| Crystal | Theory | Remark | Hole barrier [eV] |
|---|---|---|---|
| fcc gold (111)/orthorhombic calcium zirconate (001) Schottky contact | ML-r2SCAN+rVV10 with HSE06 band edges | this method failed a lab check | 2.98 |
| cubic iron (110)/rhombohedral thallium antimony telluride (0001) Schottky contact | ML-r2SCAN+rVV10 with HSE06 band edges | this method failed a lab check | 0.32 |
| tetragonal manganese aluminum (001)/orthorhombic SrSi6N8 (100) Schottky contact | ML-r2SCAN+rVV10 with HSE06 band edges | this method failed a lab check | 2.70 |
| trigonal titanium diselenide (0001)/hexagonal tungsten diselenide (0001) Schottky contact | ML-r2SCAN+rVV10 with HSE06 band edges | this method failed a lab check | 0.10 |